However they are worded, all statements below give machine-learned estimates of the named method's results, not calculations or measurements. Some random noise has been added.

In the ML-estimated r²SCAN+rVV10 description of indium (101) deposited over an amount of sulfur equivalent to 0.92 ML on sodium fluoride (001) (remark: this method failed a lab check: a work of adhesion's change between two substrates), the relaxed separation energy per unit area is about 0.4 J/m2.
With ML-estimated r2SCAN meta-GGA, the work of separation for β-silicon nitride-structured silicon nitride (10-10) covered first with an amount of manganese equivalent to 0.43 ML and then with aluminum (111) (remark: not checked against measurements) is 2.3 J/m2.
Turning to thallium (0001) bonded to palladium silicide (0001) with 1 ML of nitrogen in between (remark: not checked against measurements), the ML-estimated r2SCAN meta-GGA relaxed separation work (lower of the values for leaving the impurity on the film or on the substrate) amounts to 0.7 J/m2.
In the case of copper (001) bonded to molybdenum monoboride (112) with 14.3 atoms/nm² of boron in between (remark: this method has passed no lab check, and failed one on pairs that react), the work of separation (relaxed separated slabs minus the joined interface, per unit area, with the impurity on its preferred side) from ML-estimated r²SCAN+rVV10 is 3.4 J/m2.
Estimated relaxed separation work (lower of the values for leaving the impurity on the film or on the substrate) for a layer of iridium (001) on a substrate of YLF (112) with 7.5 atoms of fluorine per square nanometre sandwiched between them (remark: this method failed a lab check: a work of adhesion's change between two substrates) (ML-estimated r²SCAN+rVV10): 0.81 J/m2.
Our ML-estimated r2SCAN meta-GGA estimate of the work of separation (relaxed separated slabs minus the joined interface, per unit area, with the impurity on its preferred side) for osmium (0001) on Pt-terminated PtCoO2 (0001) with oxygen at 10.4 atoms per nm² between them (remark: not checked against measurements) is about 2.6 J/m2.
In ML-estimated r²SCAN+rVV10, the impurity-modified work of separation associated with the lead (001)/nickel monosilicide (011) junction incorporating boron at 1.00 monolayer coverage (remark: this method has passed no lab check, and failed one on pairs that react) is 0.8 J/m2.
As for a layer of bismuth (0001) on a substrate of bixbyite-structured indium oxide (110) with chromium at 9.0 atoms per nm² sandwiched between them (remark: this method failed a lab check: a work of adhesion's change between two substrates), the film-substrate work of separation (including relaxation, with the impurity remaining on the surface where it is more stable) with ML-estimated r²SCAN+rVV10 comes out at about 1.6 J/m2.
The ML-estimated r2SCAN meta-GGA number for the work of separation (relaxed separated slabs minus the joined interface, per unit area, with the impurity on its preferred side) of nickel monoaluminide (110) bonded to Al-terminated Ti2AlC (0001) with chromium at 3.4 atoms per nm² in between (remark: not checked against measurements) is 2.85 J/m2.
Estimated work of separation (relaxed, with the impurity staying on whichever surface gives the lower energy) for palladium (111) in contact with polar orthorhombic hafnia-structured hafnium oxide (210) across an interface containing 13.1 phosphorus atoms per square nanometre (remark: this method failed a lab check: a work of adhesion's change between two substrates) (ML-estimated r²SCAN+rVV10): about 0.8 J/m2.
